Machine-learning estimates, not calculations

estimated r²SCAN+rVV10 run on B2 HoMg(110) with a cubic ZrRh3(110) overlayer finished: W_sep = 4.26 J/m²
estimated r²SCAN+rVV10 run on hexagonal Hf2S(10-10) with a cubic HoTl(100) overlayer finished: W_sep = 2.2 J/m²
estimated r²SCAN+rVV10 run on orthorhombic PtO2(100) with a hexagonal AcCl3(10-10) overlayer finished: W_sep = 1.16 J/m²
estimated r²SCAN+rVV10 run on hexagonal Mo2GaC(0001) with a cubic Fe(100) overlayer finished: W_sep = 5.01 J/m²
estimated r²SCAN+rVV10 run on A-type Nd2O3(01-11) with a trigonal ZrTe2(0001) overlayer (remark: this method failed a lab check: work of separation) finished: W_sep = 0.52 J/m²
estimated r²SCAN+rVV10 run on orthorhombic AlInN2(010) [wurtzite (10-10)] with an orthorhombic NiGe(101) overlayer (remark: this method failed a lab check: work of separation) finished: W_sep = 2.08 J/m²
estimated r²SCAN+rVV10 run on cubic TmAu(111) with an α2-Ti3Al(0001) overlayer finished: W_sep = 2.88 J/m²
estimated r²SCAN+rVV10 run on cubic BaSnO3(100) with a fcc Ni(110) overlayer (remark: this method failed a lab check: work of separation) finished: W_sep = 2.11 J/m²
estimated r²SCAN+rVV10 run on Ir(001) on SrVO3(110) (cubic perovskite structure) (remark: this method has passed no lab check, and failed one on pairs that react) finished: W_sep = 1.79 J/m²
estimated r²SCAN+rVV10 run on I4/m Ti5Se4(100) on Imm2 Cu2GeTe3(101) finished: W_sep = 0.62 J/m²
estimated r²SCAN+rVV10 run on cubic PrB6(111) with a trigonal PtSe2(0001) overlayer finished: W_sep = 0.63 J/m²
estimated r²SCAN+rVV10 run on hexagonal YGa2(0001) with a pyrochlore Bi2Ru2O7(111) overlayer finished: W_sep = 4.58 J/m²
estimated r²SCAN+rVV10 run on cubic PrB6(111) with a bcc Na(100) overlayer finished: W_sep = 0.84 J/m²
estimated r²SCAN+rVV10 run on R-3 Pd20Te7(11-20) on I4/mcm Ta5Si3(211) finished: W_sep = 3.82 J/m²
estimated r²SCAN+rVV10 run on rhombohedral Pt2Te3(0001) with a cubic RuAl(110) overlayer finished: W_sep = 1.59 J/m²
estimated r²SCAN+rVV10 run on Pm-3m SrZrO3(110) on Pnnm FeSe2(101) finished: W_sep = 0.72 J/m²
estimated r²SCAN+rVV10 run on cubic SrSe(100) with a fcc Pb(111) overlayer (remark: this method failed a lab check: work of separation) finished: W_sep = 0.47 J/m²
estimated r²SCAN+rVV10 run on cubic NiAl(110) with an orthorhombic Ta5B6(010) overlayer finished: W_sep = 4.73 J/m²
estimated r²SCAN+rVV10 run on monoclinic AlNbO4(110) with a rock-salt TbN(100) overlayer finished: W_sep = 1.53 J/m²
estimated r²SCAN+rVV10 run on monoclinic La2Si2O7(011) with a B2 TbMg(100) overlayer (remark: this method failed a lab check: work of separation) finished: W_sep = 1.81 J/m²
estimated r²SCAN+rVV10 run on marcasite-type OsSb2(010) with a MAX-phase Ti2GaN(10-10) overlayer (remark: this method failed a lab check: work of separation) finished: W_sep = 1.62 J/m²
estimated r²SCAN+rVV10 run on orthorhombic KCuO2(110) with a tetragonal TiH2(101) overlayer (remark: this method failed a lab check: work of separation) finished: W_sep = 1.79 J/m²
estimated r²SCAN+rVV10 run on cubic GaSb(111)B with a hexagonal Ta4AlC3(0001) overlayer (remark: this method failed a lab check: work of separation) finished: W_sep = 3.1 J/m²
estimated r²SCAN+rVV10 run on hexagonal SrAs(10-10) with a tetragonal Sr2TiO4(110) overlayer finished: W_sep = 1.2 J/m²
estimated r²SCAN+rVV10 run on NiAl(110) on RuO2(100) (rutile structure) (remark: this method has passed no lab check, and failed one on pairs that react) finished: W_sep = 2.86 J/m²
estimated r²SCAN+rVV10 run on Cu(111) on Zr-ended Zr2SnC(0001) (211 MAX structure) (remark: this method has passed no lab check, and failed one on pairs that react) finished: W_sep = 3.77 J/m²
estimated r²SCAN+rVV10 run on cubic YP(100) with a hexagonal Pt2Si3(10-10) overlayer finished: W_sep = 1.42 J/m²
estimated r²SCAN+rVV10 run on trigonal BaMg2P2(0001) with a monoclinic TaON(100) overlayer finished: W_sep = 1.03 J/m²
estimated r²SCAN+rVV10 run on Cr(110) deposited on wurtzite-type AlN(11−20) (remark: this method failed its lab check) finished: W_sep = 2.6 J/m²
estimated r²SCAN+rVV10 run on Nb(110) deposited on B-terminated CuAl2-type W2B(001) (remark: this method has passed no lab check, and failed one on pairs that react) finished: W_sep = 5.16 J/m²
estimated r²SCAN+rVV10 run on I4/mcm CoSn2(110) on P4/nmm BiOI(001) (remark: this method failed a lab check: work of separation) finished: W_sep = 0.32 J/m²
estimated r²SCAN+rVV10 run on Pm-3m Pd3Sn(110) on R-3c AlF3(10-14) (remark: this method failed a lab check: work of separation) finished: W_sep = 0.55 J/m²